Compound & Space group & System & Method & Result \\
\hline
PbSnTe$_{2}$ & R-3m & - & ML-DFT-r2SCAN & average lattice thermal conductivity κ$_{L}$ at 300 K without isotope scattering (Boltzmann transport equation, r2SCAN) 1.07 W/mK \\
Ge$_{3}$Si & P-4m2 & temperature: 300 & ML-DFT-r2SCAN & average lattice thermal conductivity κ$_{L}$ at 300 K without isotope scattering (Boltzmann transport equation, r2SCAN) 71 W/mK \\
Tb2Zr2O7 & Fd-3m & at 300 K & ML-DFT-r2SCAN & lattice contribution to thermal conductivity in the isotopically pure limit 1.57 W/mK \\
Na$_{2}$LaNdP$_{2}$H$_{4}$O$_{11}$ & Fdd2 & calculated at 300 K & ML-DFT-r2SCAN & lattice contribution to thermal conductivity in the isotopically pure limit 1.32 W/mK \\
Be3AlB2P5 & Pm & - & ML-DFT-r2SCAN & average lattice thermal conductivity κ$_{L}$ at 300 K without isotope scattering (Boltzmann transport equation, r2SCAN) 62 W/mK \\
NaYTe$_{2}$ & I4$_{1}$/a & temperature: 300 & ML-DFT-r2SCAN & average lattice thermal conductivity κ$_{L}$ at 300 K without isotope scattering (Boltzmann transport equation, r2SCAN) 1.74 W/mK \\
magnesium metaborate (MgB$_{2}$O$_{4}$) & I-4 & temperature: 300 & ML-DFT-r2SCAN & average lattice thermal conductivity κ$_{L}$ at 300 K without isotope scattering (Boltzmann transport equation, r2SCAN) 8.6 W/mK \\
Ac$_{4}$Zn$_{4}$Sb$_{3}$AsO$_{4}$ & P2$_{1}$ & - & ML-DFT-r2SCAN & average lattice thermal conductivity κ$_{L}$ at 300 K without isotope scattering (Boltzmann transport equation, r2SCAN) 2.67 W/mK \\